ML estimates for possibly hypothetical materials (not simulated directly).

formula, symmetry, theory, result
Ba2Zn6CoRu, F-43m, ML-r2SCAN meta-GGA, reflectance (550 nm) 45.2 %
Sr2AuP, P21/m, ML-r2SCAN+rVV10, cohesive energy 3.87 eV/atom
ScNiIrSi2, I-4m2, ML-r2SCAN meta-GGA, least unscreened plasma energy over polarisations 3.60 eV
LaYO3(110)/KAs(001) interface, -, ML-r2SCAN+rVV10 with HSE06 band edges, conduction offset (film less substrate) 2.21 eV